Compound  Space group  Method  Electron band mass [m0]
Y9CuAg2Ge3Se21  P-1  ML-r²SCAN+rVV10  0.69